According to ML-DFT (r2SCAN), rhombohedral AcSbO4 [R-3, no. 148] (T/K = 300) has a frequency below which heat is carried (90%) of 168 cm-1.
According to ML-r²SCAN+U, Mn2FeNbO6 [R3] (at 300 K) has a frequency below which heat is carried (90%) of 171 cm-1.